Surrogate-model predictions for real and hypothetical materials (not first-principles results)

ML-DFT (r2SCAN) run on Ti6Pd5Au (space group Cmmm) finished: mean interband ε2 from 800 to 2500 nm = 33.9
ML-r²SCAN+rVV10 run on Y3CoC3 (space group Pmma) finished: mean interband ε2 from 800 to 2500 nm = 19.4
ML-r²SCAN+rVV10 run on scandium tin mercury selenide Sc2Sn5Hg3Se9 (space group Imm2) finished: mean interband ε2 from 800 to 2500 nm = 10.4
ML-DFT (r2SCAN) run on ZrMn7AlAg16Ru7 (space group P4/mmm) finished: mean interband ε2 from 800 to 2500 nm = 44.7
ML-DFT (r2SCAN) run on Y3S4Sn2 (space group C2/m) finished: mean interband ε2 from 800 to 2500 nm = 7.3
ML-DFT (r2SCAN) run on scandium tantalum zinc carbide Sc2Ta4Zn3C3 (space group C2/c) finished: mean interband ε2 from 800 to 2500 nm = 35.6
ML-DFT (r2SCAN) run on S2Fe3Si (space group P63/mmc) finished: mean interband ε2 from 800 to 2500 nm = 24.3
ML-DFT (r2SCAN) run on Hf8V3Cr12Au intermetallic (space group R-3m) finished: mean interband ε2 from 800 to 2500 nm = 43.6
ML-DFT (r2SCAN) run on Hf10Co3Si15Ir2 (space group Pmmm) finished: mean interband ε2 from 800 to 2500 nm = 37.0
ML-DFT (r2SCAN) run on Zr4CoNiPt2 intermetallic (space group P-6c2) finished: mean interband ε2 from 800 to 2500 nm = 44.9
ML-DFT (r2SCAN) run on La6BiGa5 intermetallic (space group Immm) finished: mean interband ε2 from 800 to 2500 nm = 41.4
ML-DFT (r2SCAN) run on Mg2Zr7 (space group P-31m) finished: mean interband ε2 from 800 to 2500 nm = 51.7